Q: What does ML-r²SCAN with HSE06 band edges give for P$_\text{Zn}$ in CaZnSiAgP$_{3}$ (C2/c) (growth conditions giving the lowest defect formation energy) (remark: further charges may be stable)?
A: The formation energy at the VBM for charge state 0 is 1.75 eV.

Q: What does ML-r²SCAN+rVV10 with HSE06 band edges give for H$_\text{S}$ in KCaHS (R3m) (growth conditions giving the lowest defect formation energy) (remark: further charges may be stable)?
A: The formation energy at the VBM for charge state 0 is 1.64 eV.

Q: What does ML-r²SCAN+rVV10 with HSE06 band edges give for Cs$_\text{Zr}$ in Cs$_{2}$ZrSb$_{2}$ (Ibam) (growth conditions giving the lowest defect formation energy) (remark: further charges may be stable)?
A: The formation energy at the VBM for charge state 0 is 2.00 eV.

Task: estimate the ML-r²SCAN+rVV10 with HSE06 band edges result for C$_\text{P}$ in CdInPSe (R3m) (growth conditions giving the lowest defect formation energy) (remark: further charges may be stable).
Answer: formation energy at the VBM for charge state 0 3.42 eV

Task: estimate the ML-r²SCAN+rVV10 with HSE06 band edges result for a Pr-for-In substitution in In4HgP4Se (R3m, rhombohedral) (growth conditions most conducive to defect formation) (remark: further charges may be stable).
Answer: formation energy at the VBM for charge state 0 1.76 eV

Q: What does ML-r²SCAN with HSE06 band edges give for Zr$_\text{Y}$ in SrY$_{2}$Si$_{3}$O$_{10}$ (P-1) (growth conditions giving the lowest defect formation energy) (remark: further charges may be stable)?
A: The formation energy at the VBM for charge state 0 is 1.58 eV.

Q: What does ML-r²SCAN with HSE06 band edges give for Ca on Cu's site in CuGa2AsS2 (I-4m2) (in the growth that favours it most) (remark: further charges may be stable)?
A: The formation energy at the VBM for charge state 0 is 1.97 eV.

Task: estimate the ML-r²SCAN with HSE06 band edges result for N on O's site in BaAl2O(BO3)2 (R32) (in the growth that favours it most) (remark: further charges may be stable).
Answer: formation energy at the VBM for charge state 0 2.66 eV

Task: estimate the ML-r²SCAN with HSE06 band edges result for H$_\text{i}$ in CaAgScS$_{3}$ (P2$_{1}$/m) (growth conditions giving the lowest defect formation energy) (remark: further charges may be stable).
Answer: formation energy at the VBM for charge state 0 2.25 eV

Task: estimate the ML-r²SCAN with HSE06 band edges result for Mg on La's site in La2O2(SO4) (C2/c) (in the growth that favours it most) (remark: further charges may be stable).
Answer: formation energy at the VBM for charge state 0 2.29 eV

Q: What does ML-r²SCAN with HSE06 band edges give for Se$_\text{Te}$ in Li$_{2}$ZnSiTeS$_{3}$ (Cm) (growth conditions giving the lowest defect formation energy) (remark: further charges may be stable)?
A: The formation energy at the VBM for charge state 0 is -0.09 eV.

Task: estimate the ML-r²SCAN with HSE06 band edges result for O$_\text{Ge}$ in Li$_{2}$ZnGeSe$_{4}$ (I-4) (growth conditions giving the lowest defect formation energy) (remark: further charges may be stable).
Answer: formation energy at the VBM for charge state 0 3.13 eV

Task: estimate the ML-r²SCAN+rVV10 with HSE06 band edges result for Cs vacancy in Cs4VSe4 (P-421c) (in the growth that favours it most) (remark: further charges may be stable).
Answer: formation energy at the VBM for charge state 0 0.95 eV

Q: What does ML-r²SCAN with HSE06 band edges give for C$_\text{As}$ in Al$_{2}$AsP (P-4m2) (growth conditions giving the lowest defect formation energy) (remark: further charges may be stable)?
A: The formation energy at the VBM for charge state 0 is 2.10 eV.

Q: What does ML-r²SCAN+rVV10 with HSE06 band edges give for P on S's site in GeS2 (I41/acd) (in the growth that favours it most) (remark: further charges may be stable)?
A: The formation energy at the VBM for charge state 0 is 1.35 eV.

Task: estimate the ML-r²SCAN+rVV10 with HSE06 band edges result for Bi vacancy in RaMgBiF (P4/nmm) (in the growth that favours it most) (remark: further charges may be stable).
Answer: formation energy at the VBM for charge state 0 1.53 eV

Q: What does ML-r²SCAN with HSE06 band edges give for interstitial Mg in Mg2CdS3 (Fdd2) (in the growth that favours it most) (remark: further charges may be stable)?
A: The formation energy at the VBM for charge state 0 is 3.75 eV.

Task: estimate the ML-r²SCAN+rVV10 with HSE06 band edges result for F$_\text{S}$ in NaYS$_{2}$ (R-3m) (growth conditions giving the lowest defect formation energy) (remark: further charges may be stable).
Answer: formation energy at the VBM for charge state 0 1.21 eV

Q: What does ML-r²SCAN+rVV10 with HSE06 band edges give for As$_\text{P}$ in CdP$_{2}$ (I4$_{1}$22) (growth conditions giving the lowest defect formation energy) (remark: further charges may be stable)?
A: The formation energy at the VBM for charge state 0 is 0.17 eV.

Q: What does ML-r²SCAN with HSE06 band edges give for N on O's site in MgZn3O4 (P-43m) (in the growth that favours it most) (remark: further charges may be stable)?
A: The formation energy at the VBM for charge state 0 is 2.58 eV.

Task: estimate the ML-r²SCAN with HSE06 band edges result for B on Sn's site in BeZnSn2As4 (I-4) (in the growth that favours it most) (remark: further charges may be stable).
Answer: formation energy at the VBM for charge state 0 1.77 eV

Q: What does ML-r²SCAN with HSE06 band edges give for F on S's site in Cu2CdGeSe2S2 (C2) (in the growth that favours it most) (remark: further charges may be stable)?
A: The formation energy at the VBM for charge state 0 is 1.72 eV.

Q: What does ML-r²SCAN with HSE06 band edges give for interstitial F in SrZnF4 (Cmc21) (in the growth that favours it most) (remark: further charges may be stable)?
A: The formation energy at the VBM for charge state 0 is 1.52 eV.

Task: estimate the ML-r²SCAN with HSE06 band edges result for F$_\text{O}$ in La$_{5}$O$_{2}$NS$_{4}$ (C2/m) (growth conditions giving the lowest defect formation energy) (remark: further charges may be stable).
Answer: formation energy at the VBM for charge state 0 0.29 eV